## Ni1 Rh3 Si4 in No. 11
ML-r2SCAN meta-GGA results
elastic shear modulus: 94 GPa